cubic Bi13Fe3 (Im-3m) by ML-DFT-r2SCAN => bulk modulus 47.8 GPa